Estimated by a model fitted to DFT

Migration of interstitial Mn in SiC in P63mc (4H, charge 0) was studied in estimated HSE06, where its hopping barrier for long-range diffusion equals 2.2 eV.
Within ML-HSE06, a vacancy of Ga next to interstitial Cl in wurtzite GaN (remark: shallow levels aren't counted) is found to have a thermodynamic charge transition level (-1/-2) from the valence band of 1.98 eV.